Machine-learning estimates, not calculations

rhombohedral NaNO3(0001) on a rhombohedral Ba3As2O8(0001) substrate
functional: ML-predicted r2SCAN+rVV10
separation work: 0.3 J/m2

Pnma Ni2Ge(100) on Fd-3m YIr2(100)
functional: ML-predicted r2SCAN+rVV10
separation work: 3.43 J/m2

tetragonal Nb3Si2(110) on a cubic FeCo(110) substrate
functional: ML-predicted r2SCAN+rVV10
separation work: 4.43 J/m2

cubic TiRu(100) on a cubic SrS(100) substrate
functional: ML-predicted r2SCAN+rVV10
remark: this method failed a lab check: work of separation
separation work: 1.56 J/m2

I4/mmm ZrAl3(001) on Pnnm NiSb2(010)
functional: ML-predicted r2SCAN+rVV10
separation work: 2.07 J/m2

cubic TbHg(111) on a D0a Cu3Al(100) substrate
functional: ML-predicted r2SCAN+rVV10
separation work: 2.35 J/m2

hexagonal ScTe(10-10) on an ε-Ni3N(0001) substrate
functional: ML-predicted r2SCAN+rVV10
separation work: 1.72 J/m2

tetragonal MnAl(201) on a CuAu-type NbIr(100) substrate
functional: ML-predicted r2SCAN+rVV10
separation work: 4.56 J/m2

cubic Yb(111) on a cubic CaTe(100) substrate
functional: ML-predicted r2SCAN+rVV10
remark: this method failed a lab check: work of separation
separation work: 0.73 J/m2

cubic PbSe(110) on an orthorhombic Zn2SnO4(101) [spinel (111)] substrate
functional: ML-predicted r2SCAN+rVV10
separation work: 1.14 J/m2

trigonal Ni2In3(01-11) on a CaF2-type NiSi2(110) substrate
functional: ML-predicted r2SCAN+rVV10
separation work: 1.86 J/m2

F-43m GaP(110) on Fm-3m CaTe(100)
functional: ML-predicted r2SCAN+rVV10
separation work: 0.32 J/m2

Fm-3m Rh(110) on I4/mcm Fe2B(101)
functional: ML-predicted r2SCAN+rVV10
separation work: 4.31 J/m2

Be(0001) bonded to SnO2(101)
functional: ML-predicted r2SCAN+rVV10
remark: this method failed a lab check: a work of adhesion's change between two substrates
ideal work of separation (W_sep): 2.84 J/m2

Y(0001) bonded to ZrC(110)
functional: ML-predicted r2SCAN+rVV10
remark: this method has passed no lab check, and failed one on pairs that react
ideal work of separation (W_sep): 3.88 J/m2

orthorhombic ScSi(001) on a trigonal Ni2In3(0001) substrate
functional: ML-predicted r2SCAN+rVV10
separation work: 2.12 J/m2